According to ML-PBEsol, the (010) surface of Pr2Rh2Mg (space group Cmce) has an E_surf of 1.08 J m⁻². According to ML-r2SCAN, In2Rh3Y (0001) (space group P-3m1, No. 164) has an E_surf of 1.52 J m⁻².